crystal	space group	method	result
CaNi10P6	Pnma, no. 62	ML-DFT (r2SCAN)	interband ε2 (0.5 eV) 79
Gd3O8Re	P21/c, no. 14	ML-r2SCAN shifted to the HSE06 gap	birefringence at 589 nm 0.065
La4RhS2Te	P2/m, no. 10	ML-r2SCAN+rVV10	resistivity times mean free path along worst axis 38.7 ×10⁻¹⁶ Ω m²
H12N12NbReTc2V2	P-1, no. 2	ML-r2SCAN+rVV10	widest phonon gap 1599 cm-1
CuPt3Ti2	P63/mmc, no. 194	ML-DFT (r2SCAN)	mean interband ε2 from 800 to 2500 nm 45.0
AlPTi2	R3m, no. 160	ML-DFT (r2SCAN)	states at Fermi level with spin-orbit coupling 0.481 per eV per atom
Fm-3m Na2S(111) on I4/mmm Ba2PbO4(001)	-	ML-r2SCAN+rVV10	shortest distance across 2.24 Å
Mg8O24Sr7	Pm-3m, no. 221	ML-DFT (r2SCAN)	density 4.34 g/cm³